crystal, space group, case, functional, remark, result
LaPdAuGa2, I-4m2, -, ML-DFT-r2SCAN, -, bulk modulus 101 GPa
TaY7F16, Immm, (110) surface plane, ML-r2SCAN+U, -, surface energy 0.54 J/m²
CuSn2Se2(PSe4)2, Pc, "(010) surface, from the bulk band edges", ML-DFT-r2SCAN, -, ionization energy 5.67 eV
amorphous Si52Sc23Al20La5 oxide, -, -, an ML model of a learned potential, -, density 2.88 g/cm³
BaTi2Se5, I4/mmm, (116) surface plane, an ML model of the study of adsorption in HSE06 (starting from r2SCAN's structures), -, adsorption energy of H by HSE06 0.16 eV
Ti (0001)/Hf-ended SrHfO3 (101) (orthorhombic perovskite type), -, -, ML-r2SCAN+rVV10 with HSE06 band edges, -, electron barrier 1.53 eV
Ac10Te19, P42/n, F substitutional on Te, ML-r2SCAN+rVV10 with HSE06 band edges, further charges may be stable, transition level above valence band (+1/0) 0.77 eV
amorphous As0.19Te0.52Se0.29, -, -, ML-r2SCAN with HSE06's shift, a learned potential made the glass; this method failed a lab check, predicted Tauc gap 0.76 eV
ErSb on GaP(001), -, -, ML-DFT-r2SCAN, -, interface energy 0.45 J/m²
PrCoTl, P-62m, (10-11) surface plane, ML-RPBE, -, adsorption energy of CO by RPBE -1.87 eV
Cu3VSe4 (110) (P-43m) deposited on BaTiO3 (11-20) (R3m), -, -, ML-r2SCAN+rVV10, this method failed a lab check, work of separation 0.89 J/m²
orthorhombic GdTiO3, -, "(100) surface plane, from the bulk band edges", ML-DFT-HSE06, -, ionization energy 3.74 eV
Bi2Sn3Te6, R3m, "Bi/Sn site exchange, charge: 0", ML-r2SCAN+rVV10, -, energy to exchange two nearby atoms -0.20 eV
CsAgBe2F6, C2/c, "(101) surface plane, from the bulk band edges", ML-DFT-HSE06, -, ionization energy 7.66 eV
MoC4O4F6, P-1, -, ML-DFT-HSE06, -, predicted band gap 2.86 eV
Ba4Sr5B6N12, P-43m, -, ML-DFT-r2SCAN, -, shear modulus 25.3 GPa
Pnma NiSi(011) on Cmmm Nb5B6(010), -, -, ML-r2SCAN+rVV10, this method failed a lab check, work of separation 4.47 J/m²
Ca3Si6Ni4RuPt, P-4m2, -, ML-DFT-r2SCAN, -, predicted band gap 0.00 eV
amorphous In0.45Sn0.41Zn0.09Ga0.05O1.66, -, -, ML-r2SCAN+rVV10, a learned potential made the glass, formation energy -1.77 eV/atom
Ge19Mo2S27, Cc, -, ML-DFT-HSE06, -, predicted band gap 1.12 eV
amorphous In0.05Ge0.28Te0.54Se0.13, -, -, ML-r2SCAN+rVV10, a learned potential made the glass, formation energy -0.03 eV/atom
LaHg5, P6/mmm, -, ML-DFT-r2SCAN, -, predicted band gap 0.00 eV
LiSr2GaAs2F2, P-4m2, (112) surface plane, ML-DFT-r2SCAN, -, ionization energy 3.94 eV
"β-(In0.125Ga0.875)2O3–β-Al1.25In0.25Ga0.5O3 heterointerface, coherently strained to (001)-oriented β-Al0.5Ga1.5O3", -, -, an ML model of a dielectric-dependent hybrid with spin–orbit coupling, this method failed a lab check, hole barrier from the first layer into the second 0.25 eV
Au (111)/single-layer TiS3 contact, -, -, ML-r2SCAN+rVV10, -, unrelaxed work of separation 0.64 J/m²
amorphous SiO2/HfO2 gate stack with 75% Ca–25% Eu oxide dipole layer, -, -, ML-DFT-r2SCAN, a learned potential made the glass; this method failed a lab check; the HfO2 is largely crystalline, threshold shift -0.768 V
Hg4Zr3S8, R-3m, -, ML-r2SCAN+rVV10, -, bulk modulus 40.0 GPa
Pm-3m KZnF3(100) on Pn-3m SiC2N4(111), -, -, ML-r2SCAN+rVV10 with HSE06 band edges, -, valence offset (film less substrate) -1.48 eV
InCrSbO6, P-31c, -, ML-r2SCAN+U, -, shear modulus 81 GPa
amorphous Ga0.42Ge0.19Se0.39, -, -, ML-r2SCAN+rVV10, a learned potential made the glass, formation energy -0.34 eV/atom
Ge2ON2 (110) (Cmc21)/ZnSiAs2 (100) (I-42d) heterojunction, -, -, ML-r2SCAN+rVV10 with HSE06 band edges, -, valence offset (film less substrate) -2.43 eV
YZn/InGaP2 (001) interface, -, -, ML-r2SCAN with HSE06 band edges, this method failed a lab check, electron barrier 0.50 eV